Estimates, from a fitted model

For each compound: ML-estimated bandgap [electron volts]; ML-estimated average volume per atom [Å³]; ML-estimated Young's modulus [GPa]
NaIn(ClO3)4: 6.14 15.08 27
K6Ta3.7Nb0.3S22: 2.03 25.4 26
KIn5Hg4Se12: 1.47 28.6 34
K2Na2O5Se: 4.12 15.44 50
Y4Te3Se4: 1.05 28.4 62
Rb2Dy2Hg2Te9O25: 3.35 16.83 53
HfCo2Se2S7: 1.15 19.56 69
K2PdBr6: 1.60 30.1 17
GaO0.37Se0.63: 2.36 21.2 59
Rb2PtCl4 (rubidium tetrachloroplatinate): 2.16 31.9 18
CaFe0.9Ni0.1SeO: 1.72 18.61 76
LaAs3Se9: 1.55 27.4 31
Zr0.06Ti0.94NiO3: 2.59 10.07 240
Si1.7Sn0.3H18C6S: 5.00 10.53 11
Cu0.78In0.3Ga0.7Se2 (I-42d): 1.37 22.9 68
Cs3Ti4Ag2F23: 2.64 16.14 31
Ce0.9Gd0.1ClO: 3.10 19.04 100
Na2PdS8: 1.79 22.7 24
Cs2SnBr0.75Cl5.25: 4.14 31.5 14
TlW2O4Cl: 1.81 16.45 90
BrCl (P21/c): 2.52 30.6 12
K2In2SiSe6: 2.49 29.8 27
AgHg2GaSe4 (I-42m): 0.59 26.3 45
Cd0.75Mn0.25Cl2: 4.94 24.5 29